Q: What does ML-r²SCAN+rVV10 give for a tetragonal Ba₃In₂O₆ (001)/tetragonal La₂O₂Te (101) stack?
A: The shortest interfacial contact distance is 2.44 Å.

Task: estimate the ML-r²SCAN+rVV10 result for a cubic YZn (110)/M-GdNbO₄ (010) stack.
Answer: shortest interfacial contact distance 2.20 Å

Task: estimate the ML-r²SCAN+rVV10 result for an orthorhombic Cr₃C₂ (001)/orthorhombic perovskite GdGaO₃ (001) stack.
Answer: shortest interfacial contact distance 1.91 Å

Q: What does ML-r²SCAN+rVV10 give for a rhombohedral Bi₄Se₃ (0001)/cubic Rb₂S (111) stack?
A: The shortest interfacial contact distance is 3.50 Å.

Q: What does ML-r²SCAN+rVV10 give for a face-centered cubic Al (100)/rhombohedral Ni₃S₂ (10-11) stack?
A: The shortest interfacial contact distance is 2.31 Å.

Task: estimate the ML-r²SCAN+rVV10 result for a body-centered cubic Na (110)/rhombohedral CdCl₂ (0001) stack.
Answer: shortest interfacial contact distance 2.75 Å

Task: estimate the ML-r²SCAN+rVV10 result for Cmcm TlI(001) on P-43m Cu3TaSe4(110).
Answer: shortest interfacial contact distance 2.50 Å

Task: estimate the ML-r²SCAN+rVV10 result for a LuGa₂ (10-11) (P6/mmm)/cubic Mg₂Si (111) stack.
Answer: shortest interfacial contact distance 2.58 Å

Q: What does ML-r²SCAN+rVV10 give for a tetragonal ZnGa₂Te₄ (100)/orthorhombic LaAsTe (100) stack?
A: The shortest interfacial contact distance is 3.17 Å.

Q: What does ML-r²SCAN+rVV10 give for a cubic PrH₂ (110)/tetragonal Si₃Ge (112) [diamond structure (110)] stack?
A: The shortest interfacial contact distance is 2.56 Å.

Task: estimate the ML-r²SCAN+rVV10 result for an antifluorite Ir₂P (110)/tetragonal PbTiO₃ (100) stack.
Answer: shortest interfacial contact distance 2.08 Å

Q: What does ML-r²SCAN+rVV10 give for a cubic MgPd (110)/cubic K₂PdCl₆ (111) stack?
A: The shortest interfacial contact distance is 2.38 Å.